Estimates only: a machine-learned model predicted what each named method would give, and no value below is a calculation or measurement. Some random noise has been added.

Within estimated DFT-r2SCAN, the interfacial work of separation (both surfaces relaxed, impurity retained by the one that binds it more strongly) for the In (101)/MoN (0001) (δ-MoN structure) interface with an amount of zirconium equivalent to 1/2 ML (remark: not checked against measurements) comes to 2.15 J/m^2.
The table lists the estimated r2SCAN+rVV10 work of separation after relaxation for PdCoO₂ (011̄2) (delafossite structure) coated with Pt (001), with 0.44 ML of aluminum at the boundary (remark: this method has passed no lab check, and failed one on pairs that react) as 2.96 J/m^2.
For the impurity-modified work of separation for Ag (111) on YF₃ (111) (β-YF3 structure) with zirconium at an areal density of 6.7 nm^-2 trapped beneath the film (remark: not checked against measurements), the estimated DFT-r2SCAN value is 1.3 J/m^2.
The short answer is that the estimated r2SCAN+rVV10 work of separation (relaxed separated slabs minus the joined interface, per unit area, with the impurity on its preferred side) for CoAl (110) bonded to Hf-ended HfB₂ (0001) (aluminium diboride structure) with 3.5 atoms/nm² of fluorine in between (remark: this method has passed no lab check, and failed one on pairs that react) is 2.3 J/m^2.
In the case of the interface between Ru (0001) and B-ended HfB₂ (0001) (aluminium diboride structure) containing 6.7e14 boron atoms per square centimetre (remark: this method has passed no lab check, and failed one on pairs that react), the work of separation (relaxed separated slabs minus the joined interface, per unit area, with the impurity on its preferred side) from estimated r2SCAN+rVV10 is about 4.2 J/m^2.
Property: relaxed work of adhesion; system: Cd (0001) in contact with B-ended AlB₂ (0001) (aluminium diboride structure) across an interface containing oxygen impurities at 3.7e14 cm⁻² (remark: this method has passed no lab check, and failed one on pairs that react); estimated r2SCAN+rVV10 value: 1.0 J/m^2.
Going by estimated r2SCAN+rVV10, the relaxed adhesion energy (work per area to split the interface, minimized over which surface keeps the impurity) for Ag (111) on Ni₂Si (210) (Co2Si structure) with a sheet density of 1.1e15 fluorine atoms per cm² where the two meet (remark: this method has passed no lab check, and failed one on pairs that react) should be about 0.7 J/m^2.
When the Cu (001)/TiC (110) (rock salt structure) boundary decorated with 13.9 atoms of hydrogen per square nanometre (remark: not checked against measurements) is treated with estimated DFT-r2SCAN, the work of separation (relaxed separated slabs minus the joined interface, per unit area, with the impurity on its preferred side) is 1.49 J/m^2.
System: an interface holding a sheet density of 3.8e14 nitrogen atoms per cm² between Ga (010) and Y₂O₃ (110) (bixbyite structure) (remark: not checked against measurements); functional: estimated DFT-r2SCAN; interfacial work of separation (both surfaces relaxed, impurity retained by the one that binds it more strongly): about 1.55 J/m^2.
Our estimated DFT-r2SCAN estimate of the relaxed interfacial work of separation for Ag (111) bonded to SnO₂ (100) (rutile structure) with boron at 11.9 atoms per nm² in between (remark: not checked against measurements) is 1.01 J/m^2.
When the RuAl (110)/YF₃ (001) (β-YF3 structure) interface after the addition of a sheet density of 4.6e14 oxygen atoms per cm² (remark: this method failed a lab check: a work of adhesion's change between two substrates) is treated with estimated r2SCAN+rVV10, the relaxed work of adhesion is about 0.8 J/m^2.
For O-ended PtCoO₂ (0001) (delafossite structure) covered first with 8.3e14 boron atoms per square centimetre and then with Pt (111) (remark: not checked against measurements), the estimated DFT-r2SCAN relaxed adhesion energy (work per area to split the interface, minimized over which surface keeps the impurity) is about 2.8 J/m^2.
